Neural-network predictions for possibly hypothetical materials (not first-principles results).

Compound; Space group; System; Functional; Remark; Result
Ni2In on β-Ga2O3(010); -; -; ML-r2SCAN with HSE06 band edges; this method failed a lab check; electron barrier 0.97 eV
amorphous Zr61Ba29Ti10 oxide; -; -; ML-r2SCAN+rVV10; a learned potential made the glass; formation energy -3.55 eV/atom
N-terminated diamond (100) covered by TiNi₂Ga; -; -; ML-r2SCAN; -; interface energy 2.45 J/m²
(011) GaRh₃Ba surface; Imma, no. 74; -; ML-r2SCAN; -; work function 2.73 eV
Cd₄SeS₃; Pmn2₁, no. 31; H interstitial; an ML model of the study of a defect (r2SCAN, against HSE06's band edges); further charges may be stable; defect's formation energy in mid-gap, under the growth that favours it 1.20 eV
GaSb (110) covered by IrSi; -; -; ML-r2SCAN with HSE06 band edges; this method failed a lab check; electron barrier 0.32 eV
(001) SnMgSb₂ surface; I-42d, no. 122; -; ML-r2SCAN; -; surface energy 0.56 J/m²
Ca2Zn3Si2As5P; C2; -; ML-HSE06; -; predicted band gap 1.27 eV
(110) Mo₃Ge₂ surface; P4₁32, no. 213; -; ML-r2SCAN; -; work function 4.71 eV
monolayer BiOBr on Pd(100); -; -; ML-r2SCAN+rVV10 with HSE06 band edges; this method failed a lab check; electron barrier -0.23 eV
Rh2PtSb; Immm; -; ML-r2SCAN; -; formation energy -0.22 eV per atom
Rh₃Pd₂Cu₃Ga₈; R3m, no. 160; -; ML-r2SCAN; -; plasma frequency 5.06 eV
Nb2Ru3Pt3; Pmmm; -; ML-r2SCAN; -; shear modulus 168 GPa
B24SbAs23; P31m; interstitial H; an ML model of the study of a defect (r2SCAN+rVV10, against HSE06's band edges); further charges may be stable; defect's formation energy in mid-gap, under the growth that favours it 2.46 eV
VH₂₀C₆N₃O₆; P2₁/c, no. 14; -; ML-HSE06; -; electronic permittivity 2.50
glassy As₆₀Si₂₄Te₁₆; -; -; ML-r2SCAN with HSE06's shift; "a learned potential made the glass; this method failed a lab check"; predicted Tauc gap 0.93 eV